Machine-learning estimates, not calculations

Within surrogate r2SCAN+rVV10, P4/mmm NbIr(100)/Fm-3m Rb₂Se(110) (remark: this method failed a lab check: work of separation) is found to have an ideal work of separation of 1.31 J m⁻².
Pca2₁ PtGeSe(010)/P4/nmm BiOCl(001) was studied in surrogate r2SCAN+rVV10, where its ideal work of separation equals 0.24 J m⁻².
Within surrogate r2SCAN+rVV10, I4/mmm Gd₂BiO₂(001)/P-4m2 AlInAs₂(001) [zincblende (100)] (remark: this method failed a lab check: work of separation) is found to have an ideal work of separation of 1.82 J m⁻².
Within surrogate r2SCAN+rVV10, Cmcm ZrSi(010) on Fm-3m ScSb(100) is found to have an ideal work of separation of 1.27 J m⁻².